Machine-learning estimates, not calculations

- silicon carbide in F-43m, #216, diffusion of interstitial P, 3C, q=-1: ML-estimated HSE06 hybrid DFT migration barrier 1.65 eV